## S1 Te2 Zr1 in P2₁/m, No. 11
ML-HSE06 results
predicted bandgap: 0.00 eV

## Cu3 Li1 O6 Zr2 in P6₃/mcm, No. 193
ML-HSE06 results
predicted bandgap: 3.57 eV

## Au1 Mn3 N3 in P6₃/mmc, No. 194
ML-HSE06 results
predicted bandgap: 0.00 eV

## Ga8 Se22 W7 in Fm-3m, No. 225
ML-HSE06 results
predicted bandgap: 1.09 eV

## In2 Rb2 Sr1 Te9 U1 in P2₁, No. 4
ML-DD-r2SCANH with spin-orbit coupling results
predicted bandgap: 1.24 eV

## Ba1 Pd1 Te3 Ti1 in P2₁/m, No. 11
ML-HSE06 results
predicted bandgap: 0.00 eV

## RbLi6SbO6 in R-3m
ML-HSE06 results
predicted bandgap: 5.03 eV

## Bi1 Li1 Rb1 Tl1 in R3m, No. 160
ML-HSE06 results
predicted bandgap: 0.51 eV

## Ir1 Pt2 Sb3 Sc2 Zr1 in Imm2, No. 44
ML-HSE06 results
predicted bandgap: 1.25 eV

## La9In5Se21 in R3
ML-HSE06 results
predicted bandgap: 2.45 eV

## Ca3Au4Zn2 in C2/m
ML-HSE06 results
predicted bandgap: 0.00 eV

## NaH₂PO₄·H₂O in P2₁/m, No. 11
ML-HSE06 results
predicted bandgap: 7.37 eV